Surrogate-model predictions

## cubic diamond (carbon), defect pair of a substitutional F atom and a substitutional S atom
surrogate hybrid DFT (HSE06) results
remark: shallow levels aren't counted
transition level above valence band (0/-1): 3.46 eV

## zircon-type hafnium(IV) silicate, defect pair of the Mn interstitial and the Ni interstitial
estimated hybrid DFT (HSE06) results
binding energy (positive if they attract) (Mn_i(-1) + Ni_i(0) → Mn_i–Ni_i(-1)): 0.8 eV